crystal	space group	theory	remark	result
Rh6NbPd	R-3c	ML-r²SCAN	-	unscreened plasma frequency 5.10 eV
MoC(10−11) (tungsten carbide structure) covered by Ta(110)	-	ML-r2SCAN+rVV10	this method failed a lab check	ideal work of separation (W_sep) 4.72 J m-2
Zr2Ni2IrPtAl2	P-4m2, no. 115	ML-r²SCAN	-	unscreened plasma frequency 3.63 eV
Al12Ge(01-12)	R-3, no. 148	ML-RPBE	-	H adsorption energy (RPBE) 0.07 eV